Machine-learning estimates, not calculations

## wurtzite GaN in P63mc, Ba on Ga's site next to Sc on Ga's site
ML-estimated HSE06 results
binding energy E_b for E_F at the CBM (isolated defects minus complex): 0.08 eV